Surrogate-model predictions for known or invented materials:

formula; symmetry; method; cell volume per atom [A^3/atom]
NiO12Sr2U3; P-1, triclinic; ML-r²SCAN+U; 15
Sc3Si4Ti21; P63, hexagonal; ML-r²SCAN; 17
As2LaSb2Sc2Y; P4mm, tetragonal; ML-r²SCAN; 26
Ge2Ni3Ti; P4/mmm, tetragonal; ML-r²SCAN; 13
CsRbSe3Si; P-1, triclinic; ML-PBEsol; 34
OSY3; Pnma, orthorhombic; ML-r²SCAN; 21
C5CrN18Sr3Yb5; P-1, triclinic; ML-r²SCAN+rVV10; 13
AsPO5; P41; ML-r²SCAN+rVV10; 11